Within ML-HSE, amorphous As22Te19Se59 (remark: a learned potential made the glass) is found to have an estimated Eg (without band tails) of 1.8 eV.

Within ML-r²SCAN, CoIAl2 (space group P4/mmm) is found to have an ωp of 3.1 eV.

strontium perchlorate (space group Fddd) was studied in ML-r²SCAN (remark: without LO-TO splitting), where its top zone-centre optical mode equals 1226 cm-1.

Within ML-r²SCAN, Ba2Sc2O5 (barium scandium oxide) (space group Pbam) is found to have a static dielectric constant ε0 of 18.

NaTlBr4 (sodium thallium bromide) (space group Pnna) was studied in ML-r²SCAN and r²SCAN+rVV10, where its clamped-ion dielectric permittivity ε(∞) equals 3.7.

Within ML-r²SCAN+U, La and Ni on each other's sites in rhombohedral LaNiO3 (charge: 0) is found to have an E_f (close antisite pair) of 5.5 eV.

The (110) facet of Al2SnTe (aluminum tin telluride) (space group I-42d) was studied in ML-r²SCAN, where its VBM depth below vacuum equals 4.9 eV.

Al on Cd's site in Cd4Te3Se (space group P-43m) was studied in ML-HSE (remark: further charges may be stable), where its charge-state transition level (0/1-) referenced to the VBM equals 1.8 eV.

The (001) surface of BaMnSb2 (space group P4/nmm) was studied in ML-r²SCAN+rVV10, where its workfunction equals 4.6 eV.

FeO6N2H4Br2 (space group Pmc2_1) was studied in ML-r²SCAN+rVV10, where its conduction-band effective mass equals 9 m₀.

the interface of KTaxSb1−xO3 (x = 0.5) with BaSnxTi1−xO3 (x = 0.25) on a (001) Sr0.5Pb0.5SnO3 substrate was studied in an ML model of a dielectric-dependent hybrid+SOC (remark: this method failed a lab check), where its valence band step from BaSn0.25Ti0.75O3 to KTa0.5Sb0.5O3 equals -0.4 eV.

amorphous Ga24As6S70 was studied in an ML model of a learned potential, where its density equals 2.8 g/cm3.

Within ML-HSE06 with spin-orbit coupling where it matters, averaged at 300 K, over all directions, Na2MgGeO4 (space group Pc) (carriers: holes) is found to have a HSE06 mean hole effective mass mh* of 7 m₀.

A dilute Cr solute in Hf (space group P63/mmc) was studied in ML-r²SCAN, where its solution energy E_sol (elemental solute reference) equals 0.8 eV.

LaAl2ZnW2Au3 (space group Pmm2) was studied in ML-r²SCAN, where its estimated Eg equals 0.0 eV.

Cs14Zr7Hg4Te22S3 (space group Pna2_1) (temperature: 300) was studied in ML-r²SCAN, where its direction-averaged phonon thermal conductivity of the isotopically pure crystal at room temperature from the Boltzmann transport equation with r2SCAN equals 0.24 W m-1 K-1.